{"formula": "Ba3Ag6Sn2Pt6Pb6", "sg": "P21/m", "xc": "ML-r2SCAN meta-GGA", "DOS at the Fermi level [per eV per atom]": 0.39}
{"formula": "Ni₇In₃", "sg": "C2/m, no. 12", "xc": "ML-r2SCAN meta-GGA", "DOS at the Fermi level [per eV per atom]": 0.69}
{"formula": "BaPt₃O₄", "sg": "Pm-3n, no. 223", "xc": "ML-r2SCAN meta-GGA", "DOS at the Fermi level [per eV per atom]": 0.15}
{"formula": "ZrBeB4", "sg": "P6/mmm", "xc": "ML-r2SCAN meta-GGA", "DOS at the Fermi level [per eV per atom]": 0.12}